AgAlGeO4 (R3c, rhombohedral) was studied in ML-r2SCAN, where its hole effective mass mh* equals 9.0 m₀. Ca2PaAs2N (Pccn) was studied in ML-r2SCAN+rVV10, where its hole effective mass mh* equals 0.59 m₀. Gd3Au5O12 (C2/c, monoclinic) was studied in ML-r2SCAN, where its hole effective mass mh* equals 4.0 m₀. Fr7CsP8S24 (P21/c, monoclinic) was studied in ML-HSE06 + spin-orbit coupling, where its hole effective mass mh* equals 7.0 m₀. Within ML-r2SCAN+U, CaK2MgF6 (P21/c, monoclinic) is found to have a hole effective mass mh* of 16.1 m₀. Within ML-r2SCAN+rVV10, CsGdCdS3 (Cmcm, orthorhombic) is found to have a hole effective mass mh* of 1.35 m₀. Fr2LaPrPd2F16 (C2/m) was studied in ML-r2SCAN, where its hole effective mass mh* equals 16.2 m₀. Within ML-r2SCAN+rVV10, C16H13Bi3O5 (P21) is found to have a hole effective mass mh* of 4.2 m₀.